Task: estimate the ML-r²SCAN result for a BiCuS2(11-1) slab (P21/c, #14) (from the bulk band edges).
Answer: ionization energy 4.79 eV

Task: estimate the ML-HSE06 with spin–orbit coupling result for Si/ZnxCd1−xS (x = 0.6875), strained to CdS (001) (remark: this method failed a lab check).
Answer: hole barrier from the first layer into the second 1.18 eV

Q: What does ML-HSE06 give for C12Na8I2N2O5 (P-1, #2)?
A: The estimated band gap is 3.01 eV.

Task: estimate the ML-r²SCAN with HSE06 band edges result for a thallium-on-lithium antisite defect (Tl_Li) in Li3TlTiS4 (P-43m, #215) (optimal growth conditions for forming the defect) (remark: further charges may be stable).
Answer: formation energy with Fermi level in mid gap 0.66 eV

Task: estimate the ML-HSE06 result for La2Sc3Cu20Sn10Sb5 (Cmmm).
Answer: estimated band gap 0.00 eV

Q: What does ML-DD-RSH-CAM give for a substitutional aluminum impurity at the boron site (Al_B) in Ba3(BO3)P (P63/mmc, #194) (remark: further charges may be stable)?
A: The transition level above valence band (+1/0) is 0.25 eV.

Q: What does ML-r²SCAN+rVV10 with HSE06 band edges give for Pt(001) on LaInO3(001) (orthorhombic perovskite structure)?
A: The electron barrier is 2.11 eV.

Q: What does ML-r²SCAN with HSE06's shift give for amorphous La73Mg27 oxide (remark: a learned potential made the glass; this method failed a lab check)?
A: The estimated Tauc gap is 4.90 eV.